Output of a DFT surrogate for possibly hypothetical materials:

## FeMnSb (210) (Pnma)
ML-r²SCAN results
specific surface energy: 0.72 J m⁻²

## KTlS (Pnma), (013) surface
ML-r²SCAN+rVV10 results
specific surface energy: 0.31 J m⁻²

## Bi₃Cr₄Mn₃P₈ (001) (I4/mmm)
ML-r²SCAN results
specific surface energy: 0.25 J m⁻²

## Cr₈In₇W₈NiO₄₈ (201̄) (C2)
ML-r²SCAN results
specific surface energy: 1.18 J m⁻²

## GaFeBi₂O₆ (100) (P1)
ML-r²SCAN+U results
specific surface energy: 0.86 J m⁻²

## RhRu₇Ge₁₂ (001) (P2₁2₁2)
ML-r²SCAN results
specific surface energy: 1.64 J m⁻²

## CoReGd (001) (Imma)
ML-r²SCAN results
specific surface energy: 1.94 J m⁻²

## Al₇Ag₅ (001) (Pmm2)
ML-r²SCAN results
specific surface energy: 0.83 J m⁻²

## In₂Ag₈Cu (112̄) (C2/m)
ML-r²SCAN results
specific surface energy: 0.83 J m⁻²

## SnAlRh₂ (113̄) (P2₁/c)
ML-GGA-PBEsol results
specific surface energy: 1.50 J m⁻²

## ReHfB (101̄0) (P6̄2m)
ML-r²SCAN results
specific surface energy: 3.17 J m⁻²

## Y₂Si (201) (Pnma)
ML-r²SCAN+rVV10 results
specific surface energy: 1.32 J m⁻²

## RbCs₂AsTe₃ (001) (C2/c)
ML-r²SCAN+rVV10 results
specific surface energy: 0.23 J m⁻²

## Zn₄Pd (110) (I4/m)
ML-r²SCAN results
specific surface energy: 1.17 J m⁻²

## Mn₂ZnF₆ (211) (P4₂/mnm)
ML-r²SCAN+U results
specific surface energy: 0.67 J m⁻²

## Rb2MgH4 (Pnma), (210) surface
ML-r²SCAN results
specific surface energy: 0.23 J m⁻²

## Pd₃Mg (221) (Pm3̄m)
ML-r²SCAN results
specific surface energy: 1.49 J m⁻²

## Ta3Nb3Ru2 (Immm), (231) surface
ML-GGA-PBEsol results
specific surface energy: 2.99 J m⁻²

## Fe₆₅Si₆₃ (100) (Pm3̄m)
ML-r²SCAN results
specific surface energy: 2.12 J m⁻²

## AlAg₂Y₃ (101) (P4/mmm)
ML-r²SCAN results
specific surface energy: 1.25 J m⁻²

## Al₂Au₃CuZr₂ (100) (P4̄m2)
ML-r²SCAN results
specific surface energy: 1.57 J m⁻²

## Zn₇Rb₄As₇ (111) (Cmcm)
ML-r²SCAN+rVV10 results
specific surface energy: 0.48 J m⁻²

## MoCo₃Zn₃Al₂O₁₂ (11̄0) (P1)
ML-r²SCAN results
specific surface energy: 1.24 J m⁻²

## HfPN₂H (112̄0) (P3m1)
ML-r²SCAN+rVV10 results
specific surface energy: 2.02 J m⁻²

## Ca3Ge4 (Pnma), (011) surface
ML-GGA-PBEsol results
specific surface energy: 0.75 J m⁻²

## Ir2TiSi (Cmcm), (021) surface
ML-r²SCAN results
specific surface energy: 2.26 J m⁻²

## Ti₂LaP₃ (101̄2) (P3̄m1)
ML-r²SCAN results
specific surface energy: 0.73 J m⁻²

## La8Sc7MgO24 (P-1), (11-1) surface
ML-r²SCAN results
specific surface energy: 1.14 J m⁻²

## AgRa₆S₅ (131) (Cmcm)
ML-r²SCAN+rVV10 results
specific surface energy: 0.48 J m⁻²

## Pt₂Sr₃Sb₄ (001) (C2/m)
ML-r²SCAN results
specific surface energy: 0.52 J m⁻²

## LaPb₂NaSe₄ (203) (P2/m)
ML-r²SCAN+rVV10 results
specific surface energy: 0.44 J m⁻²

## Zn14Ga7Au18 (P2), (010) surface
ML-LDA results
specific surface energy: 0.99 J m⁻²